Rough figures, taken from calculations and perturbed at random

Compound & Space group & Case & Functional & Remark & Result \\
\hline
diamond cubic Si & Fd-3m & Au on Si's site next to interstitial H & approximate hybrid DFT (HSE06) & at or just beyond a band edge in HSE06 & (2+/+) defect level above the top of the valence band -0.33 eV \\
monoclinic hafnium oxide & - & Nb incorporated on the Hf sublattice next to a H interstitial defect (Nb_{Hf}–H_{i}) & approximate hybrid DFT (HSE06) & - & pairing energy (neutral pair from neutral constituents, positive means attraction) 2.38 eV \\
monoclinic zirconia & - & Hf incorporated on the Zr sublattice next to Sc incorporated on the Zr sublattice (HfZr–ScZr) & approximate hybrid DFT (HSE06) & - & pairing energy ((Hf_{Zr}–Sc_{Zr})[0] from Hf_{Zr}[0] + Sc_{Zr}[0], positive means attraction) -0.11 eV \\
α-alumina & No. 167 & Cl incorporated on the O sublattice next to Ge incorporated on the Al sublattice (ClO–GeAl) & approximate hybrid DFT (HSE06) & - & pairing energy ((Cl_{O}–Ge_{Al})[-] from Cl_{O}[+] + Ge_{Al}[2-], positive means attraction) 2.04 eV \\
4H-silicon carbide & - & vanadium incorporated on the Si sublattice next to a Si vacancy defect & approximate hybrid DFT (HSE06) & vanadium_Si–v_Si(+1) can rearrange into a lower defect; vanadium_Si–v_Si can rearrange into a lower defect; v_Si can rearrange into a lower defect & pairing energy (p-type limit, EF = Ev, positive means attraction) 0.16 eV \\
wurtzite gallium nitride & No. 186 & Cd incorporated on the Ga sublattice next to O incorporated on the N sublattice (CdGa–ON) & approximate hybrid DFT (HSE06) & - & pairing energy ((Cd_{Ga}–O_{N})[0] from Cd_{Ga}[-] + O_{N}[+], positive means attraction) 0.87 eV \\
rhombohedral lanthanum aluminate & No. 167 & Sr incorporated on the La sublattice next to a H interstitial defect (Sr_{La}–H_{i}) & approximate hybrid DFT (HSE06) & - & pairing energy ((Sr_{La}–H_{i})[2-] from Sr_{La}[-] + H_{i}[-], positive means attraction) -0.27 eV \\
alpha-quartz SiO2 & P3221 & S on O's site next to Zr on Si's site & approximate hybrid DFT (HSE06) & - & pairing energy ((S_{O}–Zr_{Si})[-] from S_{O}[0] + Zr_{Si}[-], positive means attraction) 0.86 eV \\
HZO & No. 7 & F incorporated on the O sublattice next to Sc incorporated on the Hf sublattice (FO–ScHf), ordered arrangement of the alloy atoms & approximate hybrid DFT (HSE06) & - & (-/2-) defect level above the top of the valence band 5.47 eV \\
tetragonal strontium titanate & - & Nb incorporated on the Ti sublattice next to a Sr vacancy defect (NbTi–VSr) & approximate hybrid DFT (HSE06) & sensitive to the host's soft mode; the perfect host can distort, which the reference lacks; the host may rearrange around v_Sr(0) & pairing energy (neutral pair from neutral constituents, positive means attraction) 1.89 eV \\
cassiterite (tin dioxide) & - & N incorporated on the O sublattice next to Ta incorporated on the Sn sublattice (NO–TaSn) & approximate hybrid DFT (HSE06) & N_O–Ta_Sn(+6) may not be converged; the host may rearrange around N_O–Ta_Sn(+6); N_O(+5) can rearrange into a lower defect; N_O(+5) may not be converged; the host may rearrange around N_O(+5) & pairing energy ((N_{O}–Ta_{Sn})[6+] from N_{O}[5+] + Ta_{Sn}[+], positive means attraction) -0.61 eV \\
c-indium oxide & - & Hf incorporated on the In sublattice next to Ti incorporated on the In sublattice (HfIn–TiIn) & approximate hybrid DFT (HSE06) & - & pairing energy (neutral pair from neutral constituents, positive means attraction) 0.04 eV \\